perovskite manganese(II) titanate(010) slab / ML-r2SCAN+U / surface energy σ: 1.15 J/m^2
AgMg(110) bonded to anatase-type TiO$_{2}$(001) / ML-r2SCAN+rVV10 (remark: this method failed a lab check) / interfacial cleavage energy: 1.40 J/m^2
Ba2Bi2O2Te3 (space group C2/m) / ML-r2SCAN+rVV10 / effective mass of holes: 0.39 mₑ
P42/mnm SnO2(110) on P43212 ZnP2(001) / ML-r2SCAN+rVV10 with HSE06 band edges / VBM of SnO$_{2}$ relative to ZnP$_{2}$: -2.36 eV
Cs2CrO4 (space group Cmc21), neutral O vacancy, O-rich / ML-r2SCAN / formation energy E$_{f}$: 3.71 eV
Cs$_{2}$HfSe$_{3}$(100) slab (space group Cmcm) / ML-r2SCAN / surface energy σ: 0.18 J/m^2
LiHg2AlS4 (space group I-4) / ML-HSE06 / estimated band gap: 2.41 eV
LaMgSiPS6 (space group C2/c) / ML-HSE06 / clamped-ion dielectric permittivity ε(∞): 4.95
Ti$_{2}$NbSi$_{2}$ (space group Cmmm) / ML-r2SCAN / formation energy: -0.74 eV atom⁻¹
Li$_{12}$Hf$_{12}$Sc$_{6}$PdN$_{22}$ (space group R3m) / ML-r2SCAN / modulus of rigidity (G): 120 GPa
MnZrTeO$_{6}$ (space group P-31c) / ML-r2SCAN (remark: without LO-TO splitting) / highest phonon wavenumber at q = 0 (without LO–TO splitting): 700 cm⁻¹
Mg$_{2}$Cd$_{4}$Te$_{3}$S$_{3}$ (space group Imm2) / ML-HSE06 / clamped-ion dielectric permittivity ε(∞): 5.65